ML-r2SCAN+U gives Sr2UCdMoO9 (R3) an electron effective mass in the ab plane of 15.8 m_0.
ML-r²SCAN predicts that rhombohedral PdSF$_6$ (No. 148) has an electron effective mass in the ab plane of 9.2 m_0.
ML-r2SCAN+U gives rhombohedral Ga$_3$CrO$_6$ (No. 148) an electron effective mass in the ab plane of 0.58 m_0.
ML-r²SCAN predicts that Rb2NaLaTi5O12 (R3) has an electron effective mass in the ab plane of 4.5 m_0.
ML-r²SCAN gives CuIn2AlO5 (P-6m2) an electron effective mass in the ab plane of 0.39 m_0.
ML-r2SCAN+rVV10 predicts that NaGaSiSe4 (I-4) has an electron effective mass in the ab plane of 0.43 m_0.
ML-r²SCAN gives Ba3DyRuIrO9 (P63mc) an electron effective mass in the ab plane of 5.4 m_0.
ML-r2SCAN+rVV10 predicts that tetragonal ordered Mg$_{0.2}$Zn$_{0.8}$S (No. 119) has an electron effective mass in the ab plane of 0.217 m_0.
ML-r²SCAN predicts that tetragonal Cs$_2$Pd$_4$U$_6$Se$_{17}$ (No. 128) has an electron effective mass in the ab plane of 2.80 m_0.
ML-r²SCAN gives rhombohedral ZnSnF$_6$ (No. 148) an electron effective mass in the ab plane of 0.56 m_0.
ML-r2SCAN+rVV10 gives NpBrClF (R3m) an electron effective mass in the ab plane of 21.6 m_0.
ML-r²SCAN predicts that hexagonal Sr$_3$CaTiWO$_9$ (No. 186) has an electron effective mass in the ab plane of 1.85 m_0.
ML-r²SCAN predicts that LiSr3SbO6 (R-3c) has an electron effective mass in the ab plane of 0.46 m_0.
ML-r²SCAN gives tetragonal RbTlAl$_2$F$_8$ (No. 82) an electron effective mass in the ab plane of 1.14 m_0.
ML-r²SCAN predicts that tetragonal ordered CaHg$_{0.5}$Zn$_{0.5}$S$_2$ (No. 82) has an electron effective mass in the ab plane of 0.35 m_0.
ML-r²SCAN gives Cd4MnSe5 (P3m1) an electron effective mass in the ab plane of 0.144 m_0.